Machine-learning estimates, not calculations

formula; symmetry; system; functional; result
diamond cubic Si; Fd-3m; interstitial O atom paired with one Na atom in an interstitial position at nearest-neighbour distance; surrogate HSE06; binding energy of the +1 complex 0.35 eV
β-Ga2O3; -; Zr on Ga's site next to interstitial Li; ML-estimated HSE06; binding energy evaluated at the conduction band's bottom -0.39 eV
m-ZrO2; -; interstitial Li beside Si substituting for Zr; surrogate HSE06; pair binding energy (Si_Zr(-2) + Li_i(+1) → Si_Zr–Li_i(-1)) 1.26 eV
bulk 2H-WS2; -; Al_W-Fe_i complex; ML-estimated HSE06; binding energy (positive if they attract) (Al_W(-1) + Fe_i(+2) → Al_W–Fe_i(+1)) 1.65 eV
wurtzite GaN; -; nearest-neighbour configuration of the C_i defect and Na at an interstitial site; estimated HSE06; binding energy (positive if they attract) (Fermi level at the valence band's top) -0.66 eV
polar orthorhombic HfO2; -; C at a site normally held by O adjacent to interstitial K; surrogate HSE06; binding energy for E_F pinned at the conduction band's bottom 0.29 eV
cubic diamond (C); -; S on C's site next to interstitial Be; ML-predicted HSE06; energy released by the reaction S_C(+1) + Be_i(+1) → S_C–Be_i(+2) 0.03 eV
zinc-blende InP; -; Mg on In's site next to Si on P's site; estimated HSE06; binding energy (positive if they attract) (between neutral defects) 0.09 eV
cubic BN; -; complex of Mg on the B sublattice and the C-on-B substitution at nearest-neighbour separation; ML-HSE06; energy released by the reaction C_B(-1) + Mg_B(-1) → C_B–Mg_B(-2) 0.34 eV
4H-SiC; P63mc; complex of Ti substituting for Si and Zn in place of one Si atom; estimated HSE06; charge-conserving binding energy for Ti_Si(0) + Zn_Si(0) → Ti_Si–Zn_Si(0) 0.13 eV
SiGe, ordered as zinc blende (the real alloy is random); -; complex of Co substituting for Si and interstitial Mn; ML-predicted HSE06; pair binding energy for a Fermi level at the valence band's top 0.75 eV
cubic In2O3; -; Be substituting for In next to a Mn atom at an interstitial site; ML-estimated HSE06; binding energy (positive if they attract) (Be_In(-1) + Mn_i(+2) → Be_In–Mn_i(+1)) 2 eV
bulk 2H-MoS2; -; Fe_i-Ni_i pair; ML-HSE06; binding energy (positive if they attract) (Fe_i(+1) + Ni_i(0) → Fe_i–Ni_i(+1)) 0.15 eV
hexagonal La2O3; P-3m1; nearest-neighbor pair of N in place of one O atom and In replacing a La atom; ML-estimated HSE06; binding energy (positive if they attract) (In_La(-2) + N_O(-1) → In_La–N_O(-3)) -0.04 eV
cuprite Cu2O; -; Mn_Cu substitutional defect adjacent to the Mg-on-Cu substitution; estimated HSE06; association energy for Mg_Cu(+1) + Mn_Cu(+1) → Mg_Cu–Mn_Cu(+2) -0.22 eV
HfSiO4; I41/amd; V_O defect and substitutional Zr on the Hf site on neighbouring sites; ML-predicted HSE06; binding energy (positive if they attract) (Zr_Hf(-1) + v_O(-1) → Zr_Hf–v_O(-2)) 0.62 eV